Formula	Space group	Case	Theory	Remark	Result
NdCrS3	P21/c	-	ML-r2SCAN+rVV10	-	modulus of elasticity in shear 46 GPa
Co$_{4}$Ge$_{3}$Ni$_{3}$Ru$_{2}$	#225	-	ML-GGA-PBEsol	-	bulk modulus 236 GPa
Ga$_{2}$Se$_{3}$	#9	Bi-on-Se substitution (Bi$_{\mathrm{Se}}$), optimal growth conditions for forming the defect	ML-r2SCAN with HSE06 band edges	further charges may be stable	energy of defect formation with the Fermi level at the gap centre 1.3 eV
AlInS$_{3}$	#36	S on the Al site (S$_{\mathrm{Al}}$)	ML-r2SCAN+rVV10 with HSE06 band edges	further charges may be stable	(-/0) defect level above the top of the valence band 1.5 eV
MgTaO$_{x}$ glass (Mg:Ta = 80:20)	-	-	ML-r2SCAN+rVV10	a learned potential made the glass	Young's modulus E 124 GPa
Mg$_{9}$O$_{8}$Te$_{4}$Zn$_{3}$	#4	-	ML-r2SCAN+rVV10	-	effective mass of electrons 0.27 m_e
Si-Zr-O-N glass (cation ratio Si:Zr = 56:44, N/(N+O) = 0.56)	-	-	ML-r2SCAN meta-GGA	a learned potential made the glass	static k value 15
KNaTh3Sn6H2O20	P21/m	-	ML-HSE06 hybrid DFT	-	electronic dielectric constant 3.5
In(110) contact on 4H SiC(11$\bar{2}$0)	-	-	ML-r2SCAN+rVV10 with HSE06 band edges	this method failed a lab check	n-SBH 1.6 eV
amorphous Si69Sc26Al5 oxide	-	-	ML-r2SCAN meta-GGA	a learned potential made the glass	formation energy per atom (ΔE$_{f}$) -3.1 eV atom⁻¹
body-centered cubic Ga	#229	single lanthanum impurity atom	ML-r2SCAN meta-GGA	-	impurity solution energy relative to its pure element -1.0 eV
Ge–Si–As–Te glass (35 at.% Ge, 14 at.% Si, 27 at.% As and 24 at.% Te)	-	-	ML-r2SCAN meta-GGA	a learned potential made the glass	static k value 20